Values estimated by a neural network for materials that may not exist (not calculations).

compound, functional, barrier height ΦBn [eV]
titanium aluminide (101) on top of wurtzite-type gallium nitride (11−20), ML-r2SCAN+rVV10 with HSE06 band edges, 0.87
W(110) on GaN(11−20) (wurtzite structure), ML-r2SCAN+rVV10 with HSE06 band edges, 0.98